Q: What does ML-r2SCAN+U and HSE06 give for SiH<sub>2</sub>C<sub>2</sub>NOF in P2<sub>1</sub>/c?
A: The static dielectric constant is 3.7.

Q: What does ML-r2SCAN give for Hf-Zr-Al-Y-O glass (cation ratio Hf:Zr:Al:Y = 43:37:18:2) (remark: a learned potential made the glass)?
A: The static relative permittivity is 19.

Task: estimate the ML-r2SCAN with HSE06 band edges result for a film of WNi<sub>4</sub> on Si (111) (remark: this method failed a lab check).
Answer: Schottky barrier Φ<sub>n</sub> 0.6 eV

Task: estimate the ML-r2SCAN result for La5MgZn4 in P4/mmm.
Answer: G 23 GPa

Q: What does ML-r2SCAN give for largely disordered Ni<sub>3</sub>Au on top of a-HfO<sub>2</sub> (remark: a learned potential made the glass; this method failed a lab check)?
A: The Φ<sub>m</sub>,eff is 4.6 eV.

Task: estimate the ML-r2SCAN result for LaGa<sub>6</sub>Ru<sub>3</sub>IrTe<sub>6</sub> in R3.
Answer: estimated VBM–CBM gap 0.7 eV

Task: estimate the ML-r2SCAN+rVV10 result for titanium-niobium-germanium glass (66 at.% Ti, 21 at.% Nb and 13 at.% Ge) (remark: a learned potential made the glass).
Answer: mass density (ρ) 5.7 g/cm3

Q: What does ML-r2SCAN with HSE06's shift give for (Ti<sub>0.82</sub>Hf<sub>0.11</sub>Zr<sub>0.07</sub>)O<sub>2</sub> glass (remark: a learned potential made the glass; this method failed a lab check)?
A: The estimated Tauc gap energy E<sub>T</sub> is 4.1 eV.